Estimates, from a fitted model

The room-temperature ML-estimated Debye characteristic temperature of Y(SiC)2 comes to 656 K.
LiFeSb has an ML-estimated Debye θ of 271 kelvin at room temperature.
Subject: V₀.₀₈Pr₁.₉₂BiO₂ ML-estimated Debye temperature
Hi, the value is 180 K.
Hi all, just a reminder that the ML-estimated Debye temperature of GdAl8GeAu4 is 298 K.